Estimates for ideal, clean interfaces

Q: What does surrogate r2SCAN+rVV10 give for the ScSi(001)/TbN(100) interface (remark: this method failed a lab check: work of separation)?
A: The W_sep is 1.48 J/m^2.

Task: estimate the surrogate r2SCAN+rVV10 result for F-43m GaAs(110) on I-42m Cu2ZnGeSe4(103).
Answer: W_sep 0.67 J/m^2

Q: What does surrogate r2SCAN+rVV10 give for the LaPd3(100)/HfC(100) interface?
A: The W_sep is 2.82 J/m^2.

Q: What does surrogate r2SCAN+rVV10 give for the Co2FeAl(100)/YSi(001) interface?
A: The W_sep is 3.55 J/m^2.

Q: What does surrogate r2SCAN+rVV10 give for the PdHg(101)/MoC(10-10) interface?
A: The W_sep is 2.59 J/m^2.

Q: What does surrogate r2SCAN+rVV10 give for the WSi2(110)/KZnF3(110) interface (remark: this method failed a lab check: work of separation)?
A: The W_sep is 1.15 J/m^2.

Q: What does surrogate r2SCAN+rVV10 give for the ScAuSn(110)/LiO(10-12) interface?
A: The W_sep is 4.03 J/m^2.

Q: What does surrogate r2SCAN+rVV10 give for the YZn(100)/t-ZrO2(001) interface (remark: this method failed a lab check: work of separation)?
A: The W_sep is 2.79 J/m^2.